Surrogate-model predictions

Formula	Symmetry	Case	Method	Remark	Result
wurtzite zinc oxide	-	diffusion of interstitial zirconium, +2 charge state	surrogate HSE06	-	migration barrier 1.12 eV
alpha-Al2O3	R-3c	Zn on Al's site next to interstitial O	estimated HSE06	-	binding energy of the complex (Zn_Al^- + O_i^0 ⇌ (Zn_Al–O_i)^-, positive if bound) 0.25 eV
low quartz (silica)	-	I_O–Cu_i complex	surrogate HSE06	shallow levels aren't counted	(3+/2+) level's depth below the conduction band minimum 6.96 eV
Si2N2O	Cmc21	Ga on N's site next to interstitial N	estimated HSE06	-	binding energy of the complex (Ga_N^2- + N_i^3- ⇌ (Ga_N–N_i)^5-, positive if bound) -1.34 eV
hafnium oxide	No. 29	Be_Hf–F_O complex	ML-estimated HSE06	-	binding energy of the complex (Be_Hf^+ + F_O^+ ⇌ (Be_Hf–F_O)^2+, positive if bound) 0.53 eV
zircon-type hafnium silicate	-	diffusion of interstitial lutetium, +1 charge state	estimated HSE06	-	migration barrier 0.37 eV
cubic diamond (carbon)	-	Fe_i–O_i complex	estimated HSE06	shallow levels aren't counted	(2+/+) level relative to the valence band maximum 0.69 eV
IGZO	No. 10	Mn_Ga–Sr_In complex, compositionally ordered alloy	surrogate HSE06	-	binding energy of the complex (EF = Ev + Eg/2, positive if bound) 0.11 eV
Ge	Fd-3m	F migration by the vacancy mechanism, diamond-cubic, on Ge's site, paired with a vacancy of Ge, charge -2	ML-predicted HSE06	-	migration barrier 1.41 eV
hexagonal lanthanum oxide	No. 164	N_O–P_La complex	ML-HSE06	shallow levels aren't counted	(5+/4+) level relative to the valence band maximum 1.64 eV
2H-MoS2	P63/mmc	Se on S's site next to Zn on Mo's site	ML-estimated HSE06	shallow levels aren't counted	(2-/3-) level relative to the valence band maximum 1.15 eV
cubic indium oxide	-	Ba_In–Si_In complex	estimated HSE06	-	binding energy of the complex (Ba_In^- + Si_In^+ ⇌ (Ba_In–Si_In)^0, positive if bound) 0.97 eV
4H-silicon carbide	No. 186	complex of a vanadium substitutional on silicon and a chlorine interstitial defect	surrogate HSE06	-	binding energy of the complex (neutral pair from neutral constituents, positive if bound) 2.78 eV
2H-tungsten diselenide	No. 194	Cl_Se–Li_i complex	surrogate HSE06	-	binding energy of the complex (EF = Ev + Eg/2, positive if bound) -0.38 eV
2H-tungsten disulfide	No. 194	Be_i–C_i complex	estimated HSE06	-	binding energy of the complex (Be_i^0 + C_i^0 ⇌ (Be_i–C_i)^0, positive if bound) 2.62 eV
cubic boron arsenide	-	Ti_B–V_As complex	ML-HSE06	-	binding energy of the complex (Ti_B^0 + V_As^0 ⇌ (Ti_B–V_As)^0, positive if bound) 2.69 eV
β-gallium oxide	No. 12	Mg_Ga–Ga_i complex	ML-predicted HSE06	-	binding energy of the complex (Mg_Ga^- + Ga_i^3+ ⇌ (Mg_Ga–Ga_i)^2+, positive if bound) 2 eV
zinc-blende ZnSe	-	diffusion of interstitial sulfur, neutral	surrogate r2SCAN	-	migration barrier 0.67 eV
α-quartz germanium dioxide	-	diffusion of interstitial phosphorus, +1 charge state	ML-predicted r2SCAN	-	migration barrier 1.44 eV
wurtzite aluminum nitride	-	As_N–B_Al complex	ML-predicted HSE06	-	binding energy of the complex (As_N^3+ + B_Al^+ ⇌ (As_N–B_Al)^4+, positive if bound) 1.94 eV
HZO	No. 7	V_Hf–Be_i complex, compositionally ordered alloy	ML-predicted HSE06	-	binding energy of the complex (neutral pair from neutral constituents, positive if bound) 8.22 eV
monoclinic zirconia	-	Ag_Zr–I_O complex	ML-estimated HSE06	-	binding energy of the complex (EF = Ev + Eg/2, positive if bound) 1.9 eV
wurtzite GaN	P63mc	La on Ga's site next to interstitial Ga	ML-estimated HSE06	-	binding energy of the complex (neutral pair from neutral constituents, positive if bound) 0.46 eV
zircon-type ZrSiO4	-	Si_O–Ta_Zr complex	surrogate HSE06	-	binding energy of the complex (neutral pair from neutral constituents, positive if bound) 2.44 eV